interface of In$_{0.3125}$Al$_{0.6875}$As$_{0.1875}$P$_{0.8125}$ with In$_{0.1875}$Al$_{0.8125}$As$_{0.5625}$Sb$_{0.4375}$, pseudomorphic on GaAs(001) by ML-HSE06 + SOC (remark: this method failed a lab check) -> E$_c$(In$_{0.1875}$Al$_{0.8125}$As$_{0.5625}$Sb$_{0.4375}$) - E$_c$(In$_{0.3125}$Al$_{0.6875}$As$_{0.1875}$P$_{0.8125}$) 0.03 eV
interface of In$_{0.25}$Al$_{0.125}$Ga$_{0.625}$As with Al$_{0.625}$Ga$_{0.375}$As, pseudomorphic on GaAs(001) by ML-HSE06 + SOC (remark: this method failed a lab check) -> E$_c$(Al$_{0.625}$Ga$_{0.375}$As) - E$_c$(In$_{0.25}$Al$_{0.125}$Ga$_{0.625}$As) 0.41 eV
interface of GaN with In$_{0.125}$Al$_{0.875}$N, pseudomorphic on Al$_{0.9375}$Ga$_{0.0625}$N(0001) by ML-HSE06 + SOC (remark: this method failed a lab check) -> E$_c$(In$_{0.125}$Al$_{0.875}$N) - E$_c$(GaN) 0.56 eV
interface of Si$_{0.46875}$Ge$_{0.53125}$ with Si$_{0.6875}$Ge$_{0.21875}$Sn$_{0.09375}$, pseudomorphic on Si$_{0.75}$Ge$_{0.25}$(001) by ML-HSE06 + SOC (remark: this method failed a lab check) -> E$_c$(Si$_{0.6875}$Ge$_{0.21875}$Sn$_{0.09375}$) - E$_c$(Si$_{0.46875}$Ge$_{0.53125}$) -0.14 eV
interface of In$_{0.125}$Al$_{0.875}$Sb with In$_{0.3125}$Al$_{0.375}$Ga$_{0.3125}$As$_{0.6875}$Sb$_{0.3125}$, pseudomorphic on InAs$_{0.3125}$P$_{0.6875}$(001) by ML-HSE06 + SOC (remark: this method failed a lab check) -> E$_c$(In$_{0.3125}$Al$_{0.375}$Ga$_{0.3125}$As$_{0.6875}$Sb$_{0.3125}$) - E$_c$(In$_{0.125}$Al$_{0.875}$Sb) -0.43 eV
interface of GaAs$_{0.6875}$Sb$_{0.3125}$ with AlAs, pseudomorphic on GaAs(001) by ML-HSE06 + SOC (remark: this method failed a lab check) -> E$_c$(AlAs) - E$_c$(GaAs$_{0.6875}$Sb$_{0.3125}$) -0.01 eV
interface of AlAs$_{0.8125}$P$_{0.1875}$ with Al$_{0.25}$Ga$_{0.75}$P$_{0.6875}$Sb$_{0.3125}$, pseudomorphic on GaAs(110) by ML-HSE06 + SOC (remark: this method failed a lab check) -> E$_c$(Al$_{0.25}$Ga$_{0.75}$P$_{0.6875}$Sb$_{0.3125}$) - E$_c$(AlAs$_{0.8125}$P$_{0.1875}$) 0.24 eV
interface of Si$_{0.6875}$Ge$_{0.3125}$ with Si$_{0.5}$Ge$_{0.5}$, pseudomorphic on Ge(110) by ML-HSE06 + SOC (remark: this method failed a lab check) -> E$_c$(Si$_{0.5}$Ge$_{0.5}$) - E$_c$(Si$_{0.6875}$Ge$_{0.3125}$) 0.12 eV
AlAs0.3125P0.6875/In0.75Al0.25P on GaP(001) by ML-HSE06 + SOC (remark: this method failed a lab check) -> E$_c$(In$_{0.75}$Al$_{0.25}$P) - E$_c$(AlAs$_{0.3125}$P$_{0.6875}$) 0.23 eV
interface of In$_{0.125}$Al$_{0.5625}$Ga$_{0.3125}$Sb with Zn$_{0.5625}$Mg$_{0.4375}$Se$_{0.8125}$Te$_{0.1875}$, pseudomorphic on AlAs(001) by ML-HSE06 + SOC (remark: this method failed a lab check) -> E$_c$(Zn$_{0.5625}$Mg$_{0.4375}$Se$_{0.8125}$Te$_{0.1875}$) - E$_c$(In$_{0.125}$Al$_{0.5625}$Ga$_{0.3125}$Sb) 0.10 eV
Al0.9375Ga0.0625Sb/In0.25Al0.75As0.75Sb0.25 on InP(001) by ML-HSE06 + SOC (remark: this method failed a lab check) -> E$_c$(In$_{0.25}$Al$_{0.75}$As$_{0.75}$Sb$_{0.25}$) - E$_c$(Al$_{0.9375}$Ga$_{0.0625}$Sb) 0.01 eV
interface of Al$_{0.8125}$Ga$_{0.1875}$P with Al$_{0.875}$Ga$_{0.125}$As, pseudomorphic on GaAs(001) by ML-HSE06 + SOC (remark: this method failed a lab check) -> E$_c$(Al$_{0.875}$Ga$_{0.125}$As) - E$_c$(Al$_{0.8125}$Ga$_{0.1875}$P) 0.42 eV
interface of Hg$_{0.0625}$Cd$_{0.1875}$Mg$_{0.75}$Se with AlAs$_{0.1875}$Sb$_{0.8125}$, pseudomorphic on InAs(001) by ML-HSE06 + SOC (remark: this method failed a lab check) -> E$_c$(AlAs$_{0.1875}$Sb$_{0.8125}$) - E$_c$(Hg$_{0.0625}$Cd$_{0.1875}$Mg$_{0.75}$Se) 0.62 eV
interface of Hg$_{0.625}$Zn$_{0.3125}$Mg$_{0.0625}$Te with CdTe, pseudomorphic on GaSb(001) by ML-HSE06 + SOC (remark: this method failed a lab check) -> E$_c$(CdTe) - E$_c$(Hg$_{0.625}$Zn$_{0.3125}$Mg$_{0.0625}$Te) 0.56 eV
Al0.375Ga0.625As0.8125P0.1875/Al0.1875Ga0.8125As on In0.25Ga0.75As(001) by ML-HSE06 + SOC (remark: this method failed a lab check) -> E$_c$(Al$_{0.1875}$Ga$_{0.8125}$As) - E$_c$(Al$_{0.375}$Ga$_{0.625}$As$_{0.8125}$P$_{0.1875}$) -0.24 eV
interface of Al$_{0.875}$Ga$_{0.125}$As with In$_{0.0625}$Ga$_{0.9375}$P$_{0.75}$Sb$_{0.25}$, pseudomorphic on GaAs(001) by ML-HSE06 + SOC (remark: this method failed a lab check) -> E$_c$(In$_{0.0625}$Ga$_{0.9375}$P$_{0.75}$Sb$_{0.25}$) - E$_c$(Al$_{0.875}$Ga$_{0.125}$As) 0.15 eV
interface of InAs with GaAs, pseudomorphic on GaAs(001) by ML-HSE06 + SOC (remark: this method failed a lab check) -> E$_c$(GaAs) - E$_c$(InAs) 0.59 eV
interface of Cd$_{0.25}$Mg$_{0.75}$Se$_{0.75}$Te$_{0.25}$ with Hg$_{0.25}$Mg$_{0.75}$Se, pseudomorphic on GaAs(001) by ML-HSE06 + SOC (remark: this method failed a lab check) -> E$_c$(Hg$_{0.25}$Mg$_{0.75}$Se) - E$_c$(Cd$_{0.25}$Mg$_{0.75}$Se$_{0.75}$Te$_{0.25}$) -0.49 eV
interface of In$_{0.625}$Al$_{0.1875}$Ga$_{0.1875}$As with InAs$_{0.9375}$P$_{0.0625}$, pseudomorphic on InP(001) by ML-HSE06 + SOC (remark: this method failed a lab check) -> E$_c$(InAs$_{0.9375}$P$_{0.0625}$) - E$_c$(In$_{0.625}$Al$_{0.1875}$Ga$_{0.1875}$As) -0.28 eV
interface of In$_{0.375}$Al$_{0.4375}$Ga$_{0.1875}$As$_{0.3125}$Sb$_{0.6875}$ with CdS$_{0.375}$Se$_{0.0625}$Te$_{0.5625}$, pseudomorphic on Al$_{0.0625}$Ga$_{0.9375}$Sb(001) by ML-HSE06 + SOC (remark: this method failed a lab check) -> E$_c$(CdS$_{0.375}$Se$_{0.0625}$Te$_{0.5625}$) - E$_c$(In$_{0.375}$Al$_{0.4375}$Ga$_{0.1875}$As$_{0.3125}$Sb$_{0.6875}$) -0.39 eV
interface of InAs$_{0.5}$P$_{0.5}$ with Cd$_{0.5}$Mg$_{0.5}$S$_{0.3125}$Se$_{0.3125}$Te$_{0.375}$, pseudomorphic on GaSb(110) by ML-HSE06 + SOC (remark: this method failed a lab check) -> E$_c$(Cd$_{0.5}$Mg$_{0.5}$S$_{0.3125}$Se$_{0.3125}$Te$_{0.375}$) - E$_c$(InAs$_{0.5}$P$_{0.5}$) 0.77 eV
interface of Ge$_{0.875}$Sn$_{0.125}$ with Al$_{0.6875}$Ga$_{0.3125}$P$_{0.875}$Sb$_{0.125}$, pseudomorphic on Si$_{0.5625}$Ge$_{0.4375}$(001) by ML-HSE06 + SOC (remark: this method failed a lab check) -> E$_c$(Al$_{0.6875}$Ga$_{0.3125}$P$_{0.875}$Sb$_{0.125}$) - E$_c$(Ge$_{0.875}$Sn$_{0.125}$) -0.13 eV
In0.625Al0.375As/Al0.6875Ga0.3125Sb on InP(001) by ML-HSE06 + SOC (remark: this method failed a lab check) -> E$_c$(Al$_{0.6875}$Ga$_{0.3125}$Sb) - E$_c$(In$_{0.625}$Al$_{0.375}$As) 0.56 eV
Zn0.8125Mg0.1875Se/In0.25Al0.75As on In0.125Al0.875As(001) by ML-HSE06 + SOC (remark: this method failed a lab check) -> E$_c$(In$_{0.25}$Al$_{0.75}$As) - E$_c$(Zn$_{0.8125}$Mg$_{0.1875}$Se) 0.27 eV
interface of In$_{0.1875}$Al$_{0.0625}$Ga$_{0.75}$As with In$_{0.25}$Al$_{0.75}$As, pseudomorphic on In$_{0.2325}$Ga$_{0.7675}$As(001) by ML-HSE06 + SOC (remark: this method failed a lab check) -> E$_c$(In$_{0.25}$Al$_{0.75}$As) - E$_c$(In$_{0.1875}$Al$_{0.0625}$Ga$_{0.75}$As) 0.53 eV
interface of In$_{0.375}$Ga$_{0.625}$As with In$_{0.5625}$Al$_{0.3125}$Ga$_{0.125}$P, pseudomorphic on GaAs(001) by ML-HSE06 + SOC (remark: this method failed a lab check) -> E$_c$(In$_{0.5625}$Al$_{0.3125}$Ga$_{0.125}$P) - E$_c$(In$_{0.375}$Ga$_{0.625}$As) 0.64 eV
interface of Si$_{0.15625}$Ge$_{0.84375}$ with Si, pseudomorphic on In$_{0.0625}$Ga$_{0.9375}$As(110) by ML-HSE06 + SOC (remark: this method failed a lab check) -> E$_c$(Si) - E$_c$(Si$_{0.15625}$Ge$_{0.84375}$) -0.40 eV
interface of In$_{0.125}$Ga$_{0.875}$As with Si$_{0.75}$Ge$_{0.25}$, pseudomorphic on Si$_{0.25}$Ge$_{0.75}$(001) by ML-HSE06 + SOC (remark: this method failed a lab check) -> E$_c$(Si$_{0.75}$Ge$_{0.25}$) - E$_c$(In$_{0.125}$Ga$_{0.875}$As) -0.31 eV
interface of In$_{0.1875}$Al$_{0.0625}$Ga$_{0.75}$N with Al$_{0.5}$Ga$_{0.5}$N, pseudomorphic on AlN(0001) by ML-HSE06 + SOC (remark: this method failed a lab check) -> E$_c$(Al$_{0.5}$Ga$_{0.5}$N) - E$_c$(In$_{0.1875}$Al$_{0.0625}$Ga$_{0.75}$N) 1.13 eV
interface of AlAs with In$_{0.25}$Ga$_{0.75}$P, pseudomorphic on In$_{0.1875}$Ga$_{0.8125}$As(001) by ML-HSE06 + SOC (remark: this method failed a lab check) -> E$_c$(In$_{0.25}$Ga$_{0.75}$P) - E$_c$(AlAs) 0.04 eV
interface of InAs$_{0.9375}$P$_{0.0625}$ with In$_{0.3125}$Ga$_{0.6875}$P, pseudomorphic on GaAs(001) by ML-HSE06 + SOC (remark: this method failed a lab check) -> E$_c$(In$_{0.3125}$Ga$_{0.6875}$P) - E$_c$(InAs$_{0.9375}$P$_{0.0625}$) 0.83 eV
interface of InAs$_{0.375}$P$_{0.625}$ with In$_{0.25}$Al$_{0.75}$Sb, pseudomorphic on InSb(001) by ML-HSE06 + SOC (remark: this method failed a lab check) -> E$_c$(In$_{0.25}$Al$_{0.75}$Sb) - E$_c$(InAs$_{0.375}$P$_{0.625}$) 1.24 eV